Nb1 Ni1 Ta1 (Ama2) was studied in ML-DFT (r2SCAN), where its 650 nm reflectance equals 61.6 %.

Within ML-DFT (r2SCAN), PdCuAgZn (F-43m) is found to have a 650 nm reflectance of 76.6 %.